monoclinic BaGeTa2O8 (C2/c) was studied in ML-r2SCAN+SOC, where its band gap Eg including spin-orbit coupling (r2SCAN) equals 4.33 eV.
orthorhombic LiCl2 (Pnna) was studied in ML-r2SCAN+rVV10, where its average phonon wavenumber equals 184 cm⁻¹.
monoclinic Sr8PdZn2 (C2/m) was studied in ML-DFT-r2SCAN, where its abs. cross section per particle volume (small sphere in water, 700–1350 nm) equals 7.84 μm²/μm³.
Within ML-DFT-r2SCAN, cubic TiAlRhIn (F-43m) is found to have a mean imaginary dielectric constant ε₂ due to interband transitions at wavelengths of 800 to 2500 nm of 19.8.
tetragonal KNa2SbSe4 (I-42m) was studied in ML-r2SCAN+rVV10, where its me* along c equals 0.61 m₀.
Within ML-DFT-r2SCAN, monoclinic La2Te4O11 (C2/c) is found to have a birefringence of 0.223.
Within ML-DFT-HSE06, Mg at the Cu position (Mg(Cu)) in orthorhombic KBi2CuS4 (Cmc2_1) (remark: further charges may be stable) is found to have a (1+/0) charge transition level below the CBM of 0.01 eV.
Ag2HgGeS4 (I-4) was studied in ML-DFT-r2SCAN, where its vibrational energy at 0 K equals 32.1 meV per atom.